1. Ba₀.₅Sr₀.₅Sn₀.₅Ti₀.₅O₃/yttrium scandate heterostructure on YAl₀.₂₅Lu₀.₇₅O₃(001): an ML model of a dielectric-dependent hybrid + SOC (remark: this method failed a lab check) hole barrier from the first layer into the second -0.33 eV
2. lead metastannate/SrZr₀.₂₅Ti₀.₇₅O₃ heterostructure on PbZr₀.₂₅Ti₀.₇₅O₃(001): an ML model of a dielectric-dependent hybrid + SOC (remark: this method failed a lab check) hole barrier from the first layer into the second 0.54 eV
3. β-In₀.₂₅Ga₁.₇₅O₃/β-Al₀.₂₅In₀.₂₅Ga₁.₅O₃ heterostructure on β-AlGaO₃(010): an ML model of a dielectric-dependent hybrid + SOC (remark: this method failed a lab check) hole barrier from the first layer into the second -0.03 eV
4. NaSbO3/SrSnO3 on CaTiO3(001): an ML model of a dielectric-dependent hybrid + SOC (remark: this method failed a lab check) hole barrier from the first layer into the second -0.34 eV
5. β-Al₁.₂₅In₀.₂₅Ga₀.₅O₃/β-In₀.₂₅Ga₁.₇₅O₃ heterostructure on β-Al₀.₅In₀.₂₅Ga₁.₂₅O₃(010): an ML model of a dielectric-dependent hybrid + SOC (remark: this method failed a lab check) hole barrier from the first layer into the second -0.11 eV
6. silver niobate/BiAl₀.₂₅Sc₀.₇₅O₃ heterostructure on La₀.₅Y₀.₅AlO₃(001): an ML model of a dielectric-dependent hybrid + SOC (remark: this method failed a lab check) hole barrier from the first layer into the second 0.01 eV
7. β-In0.5Ga1.5O3/β-Al0.75Ga1.25O3 on β-Al0.25Ga1.75O3(−201): an ML model of a dielectric-dependent hybrid + SOC (remark: this method failed a lab check) hole barrier from the first layer into the second 0.43 eV
8. Sr₀.₅Pb₀.₅Zr₀.₅Hf₀.₅O₃/K₀.₅Ag₀.₅TaO₃ heterostructure on LaScO₃(001): an ML model of a dielectric-dependent hybrid + SOC (remark: this method failed a lab check) hole barrier from the first layer into the second 0.68 eV
9. β-Ga₂O₃/β-Al₀.₇₅In₀.₅Ga₀.₇₅O₃ heterostructure on β-Al₀.₂₅Ga₁.₇₅O₃(−201): an ML model of a dielectric-dependent hybrid + SOC (remark: this method failed a lab check) hole barrier from the first layer into the second -0.32 eV
10. barium stannate/lead hafnate heterostructure on PbTiO₃(001): an ML model of a dielectric-dependent hybrid + SOC (remark: this method failed a lab check) hole barrier from the first layer into the second -1.47 eV
11. La₀.₅Bi₀.₅ScO₃/strontium stannate heterostructure on KTa₀.₅Nb₀.₅O₃(001): an ML model of a dielectric-dependent hybrid + SOC (remark: this method failed a lab check) hole barrier from the first layer into the second 1.57 eV
12. Ba₀.₅Sr₀.₅Zr₀.₂₅Sn₀.₇₅O₃/bismuth indate heterostructure on Ba₀.₅Sr₀.₅HfO₃(001): an ML model of a dielectric-dependent hybrid + SOC (remark: this method failed a lab check) hole barrier from the first layer into the second -1.25 eV